Approximate values: calculated results with some random noise added.

Next is monolayer WSSe stacked on monolayer MoS₂ (remark: this method failed a lab check: barrier for holes), where approximate r2SCAN+rVV10 with HSE06 band edges puts the valence band step from WSSe to MoS₂ at about -1.26 eV.
For Al₀.₅Ga₀.₅As on (001) GaAs with P substitution for As at the interface (1.56×10¹⁴ cm⁻²), approximate HSE06 hybrid DFT gives the change in the band offsets of Al₀.₅Ga₀.₅As relative to GaAs as about 0.0 eV.
With approximate HSE06 hybrid DFT, the E_bind (neutral defects, isolated defects minus complex) for the calcium-yttrium pair (Ca_Al–Y_Al) in alpha-Al₂O₃ (R3̄c) is 0.74 eV.
The approximate r2SCAN meta-GGA result for the (+1/0) charge transition level above the VBM of the boron-hydrogen pair (B_Si–Hᵢ) in alpha-quartz O₂Si (P3₂21) is about -0.8 eV.
Using approximate r2SCAN meta-GGA, we find that the relative energy of the most stable configuration found at 4.9 Å separation (q = +2, closest pair set to zero) for S on P's site next to Si on In's site in zinc-blende InP (F-43m) is -0.4 eV.
Question: For CdSe(0001) covered by LaOs₂ (remark: this method failed its lab check), what is the n-type barrier height in approximate r2SCAN with HSE06 band edges? Answer: -1.05 eV.
For a system consisting of the carbon-yttrium pair (C_O–Y_Hf) in HfO₂ (Pca2₁), the approximate PBE0 E_bind ((C_O-Y_Hf)[+1] formed from C_O[+2] + Y_Hf[−1], isolated defects minus complex) is 0.6 eV.
Approximate HSE06+SOC puts the conduction band step from AlAs₀.₃₁₂₅Sb₀.₆₈₇₅ to GaP₀.₁₂₅Sb₀.₈₇₅ for the AlAs₀.₃₁₂₅Sb₀.₆₈₇₅/GaP₀.₁₂₅Sb₀.₈₇₅ heterojunction grown on Al₀.₅Ga₀.₅Sb(001) at about -0.06 eV.
Approximate r2SCAN meta-GGA | Zn migration by the vacancy mechanism in Ta (Im-3m, bcc, on Ta's site, paired with a vacancy of Ta) | E_form(vacancy) | about 3.08 eV
Note that the approximate HSE06 hybrid DFT E_bind (neutral defects, isolated defects minus complex) for N on Si's site next to N on Si's site in diamond cubic Si (Fd-3m) is 2.5 eV.
System: the Cl interstitial at the interface between Si₀.₇₅Ge₀.₂₅ and the Si(110) substrate (1.19×10¹⁴ cm⁻²) (remark: the alloy is an ordered stand-in); functional: approximate HSE06 hybrid DFT; impurity segregation energy (interface minus bulk Si₀.₇₅Ge₀.₂₅): about 0.00 eV.
The (+2/+1) charge transition level above the VBM that approximate HSE06 hybrid DFT assigns to the magnesium-hydrogen pair (Mg_Hf–Hᵢ) in HfO₂ (Pca2₁) (remark: the host may rearrange around Mg_Hf–H_i(+2); a lower state of Mg_Hf–H_i(+2) may be missing; the host may rearrange around Mg_Hf–H_i(+1)) is about 0.4 eV.
For reference, the approximate HSE06 hybrid DFT E_bind (neutral defects, isolated defects minus complex) for the beryllium-fluorine pair (Be_Ga–F_N) in GaN is 3.4 eV.
According to approximate HSE06 hybrid DFT, the E_bind (neutral defects, isolated defects minus complex) for the fluorine-fluorine pair (F_O–Fᵢ) in monoclinic O₂Zr (remark: F_O–F_i can rearrange into a lower defect; the host may rearrange around F_i(0); F_i can rearrange into a lower defect) equals 4.4 eV.
